crystal, space group, functional, vibrational free energy at 298 K [meV atom⁻¹]
La2MgPd2, "P4/mbm, No. 127", ML-r²SCAN, -63
V4PPt6Se17, "C2/m, No. 12", ML-r²SCAN, -23
Ba2SrPoO6, R-3, ML-r²SCAN, 3
Rb6Na3Ga2RhF18, "Fmm2, No. 42", ML-r²SCAN, -4